Surrogate-model predictions for possibly hypothetical materials (not calculations).

| Compound | Functional | Remark | Result |
|---|---|---|---|
| amorphous Ga0.6Yb0.4O1.29N0.14 on top of 3C-SiC | ML-r2SCAN with hybrid band edges | a learned potential made the glass; this method failed a lab check | ΔE_c (Ga0.6Yb0.4O1.29N0.14 relative to 3C-SiC) 1.14 eV |
| amorphous ZrO0.8N0.8 on top of 4H-SiC | ML-r2SCAN with hybrid band edges | a learned potential made the glass; this method failed a lab check | ΔE_c (Zr1O0.8N0.8 relative to 4H-SiC) -0.60 eV |
| amorphous Al0.7Zn0.3O1.35 on GaP | ML-r2SCAN with hybrid band edges | a learned potential made the glass; this method failed a lab check | ΔE_c (Al0.7Zn0.3O1.35 relative to GaP) 0.89 eV |
| amorphous Sc0.7Hf0.3O1.65 on top of GaSb | ML-r2SCAN with hybrid band edges | a learned potential made the glass; this method failed a lab check | ΔE_c (Sc0.7Hf0.3O1.65 relative to GaSb) 2.29 eV |
| amorphous Al2Ca2O5 on top of 1L MoS2 | ML-r2SCAN with hybrid band edges | a learned potential made the glass; this method failed a lab check | ΔE_c (Al2Ca2O5 relative to MoS2) 3.32 eV |
| amorphous Al0.8Zr0.2O1.6 on top of 1L WS2 | ML-r2SCAN with hybrid band edges | a learned potential made the glass; this method failed a lab check | ΔE_c (Al0.8Zr0.2O1.6 relative to WS2) 1.89 eV |
| amorphous Si0.8Al0.2N1.27 on top of 1L WS2 | ML-r2SCAN with hybrid band edges | a learned potential made the glass; this method failed a lab check | ΔE_c (Si0.8Al0.2N1.27 relative to WS2) 1.43 eV |
| amorphous In0.7Si0.3ON0.43 on top of GaN | ML-r2SCAN with hybrid band edges | a learned potential made the glass; this method failed a lab check | ΔE_c (In0.7Si0.3O1N0.43 relative to GaN) -0.74 eV |
| amorphous Al0.8Sc0.2O0.91N0.39 on top of GaN | ML-r2SCAN with hybrid band edges | a learned potential made the glass; this method failed a lab check | ΔE_c (Al0.8Sc0.2O0.91N0.39 relative to GaN) 1.85 eV |
| amorphous Al0.7Zr0.3O1.65 on top of 4H-SiC | ML-r2SCAN with hybrid band edges | a learned potential made the glass; this method failed a lab check | ΔE_c (Al0.7Zr0.3O1.65 relative to 4H-SiC) 0.99 eV |
| amorphous Ga0.6Hf0.4O1.7 on top of Ga2AsP | ML-r2SCAN with hybrid band edges | a learned potential made the glass; this method failed a lab check | ΔE_c (Ga0.6Hf0.4O1.7 relative to Ga2AsP) 0.52 eV |
| amorphous La0.6Ga0.4O1.09N0.27 on GaN | ML-r2SCAN with hybrid band edges | a learned potential made the glass; this method failed a lab check | ΔE_c (La0.6Ga0.4O1.09N0.27 relative to GaN) 1.15 eV |